Estimates for ideal, clean interfaces

## I41md NbAs(103) on Pmc21 InGaN2(010) [wurtzite (10-10)]
ML-r²SCAN+rVV10 results
remark: this method failed a lab check: work of separation
W_sep: 1.9 J/m^2

## YZn(110)/BaAg5(11-21)
ML-r²SCAN+rVV10 results
W_sep: 1.9 J/m^2

## Mo3Ge(100)/Mg2Sn(110)
ML-r²SCAN+rVV10 results
remark: this method failed a lab check: work of separation
W_sep: 2.1 J/m^2

## BAs(110)/MgTa2O6(101)
ML-r²SCAN+rVV10 results
W_sep: 1.1 J/m^2

## Im-3m Mo(110) on P6/mmm YSi2(10-11)
ML-r²SCAN+rVV10 results
W_sep: 3.6 J/m^2

## PdGa(110)/PdAs2(110)
ML-r²SCAN+rVV10 results
W_sep: 2.1 J/m^2

## Ti2AlC(0001)/cubic GaN(111)A
ML-r²SCAN+rVV10 results
remark: this method failed a lab check: work of separation
W_sep: 5.3 J/m^2

## Cu3Au(111) coating on brookite-structured TiO2(001)
ML-r²SCAN+rVV10 results
remark: this method failed a lab check: a work of adhesion's change between two substrates
W_sep: 1 J/m^2

## P2/c InTaO4(110) on Fm-3m SrO(100)
ML-r²SCAN+rVV10 results
W_sep: 1.1 J/m^2

## P3121 IrGe4(10-11) on Fm-3m Au(110)
ML-r²SCAN+rVV10 results
W_sep: 2 J/m^2

## Mn2Au(103)/Pt(110)
ML-r²SCAN+rVV10 results
W_sep: 4.2 J/m^2

## Pt(001) coating on polar orthorhombic hafnia-structured HfO2(110)
ML-r²SCAN+rVV10 results
remark: this method failed a lab check: a work of adhesion's change between two substrates
W_sep: 1.8 J/m^2

## CoPt(001)/LaMg3(100)
ML-r²SCAN+rVV10 results
W_sep: 3.4 J/m^2

## PrCd(110)/NaCl(110)
ML-r²SCAN+rVV10 results
remark: this method failed a lab check: work of separation
W_sep: 0.8 J/m^2

## InP(110)/Sr2Nb2O7(010)
ML-r²SCAN+rVV10 results
W_sep: 0.8 J/m^2

## Pm-3m HoMg(100) on P63/mmc Hf(0001)
ML-r²SCAN+rVV10 results
W_sep: 2.7 J/m^2

## TmIn3(100)/CaS(100)
ML-r²SCAN+rVV10 results
remark: this method failed a lab check: work of separation
W_sep: 0.7 J/m^2

## Pt6Si5(001)/rhombohedral MoS2(0001)
ML-r²SCAN+rVV10 results
remark: this method failed a lab check: work of separation
W_sep: 0.8 J/m^2

## Bi2Al4O9(010)/Bi2In4S9(001)
ML-r²SCAN+rVV10 results
W_sep: 0.4 J/m^2

## CoAl(110) on HfN(110) (rock salt structure)
ML-r²SCAN+rVV10 results
remark: this method has passed no lab check, and failed one on pairs that react
W_sep: 3.5 J/m^2

## Pt(001) on SrMoO3(110) (cubic perovskite structure)
ML-r²SCAN+rVV10 results
remark: this method has passed no lab check, and failed one on pairs that react
W_sep: 2.3 J/m^2

## SnWO4(010)/orthorhombic perovskite BaTiO3(100)
ML-r²SCAN+rVV10 results
W_sep: 0.4 J/m^2

## YH2(110)/Al(100)
ML-r²SCAN+rVV10 results
W_sep: 1.4 J/m^2

## MgPdF6(11-20)/tetragonal PbTiO3(100)
ML-r²SCAN+rVV10 results
W_sep: 1 J/m^2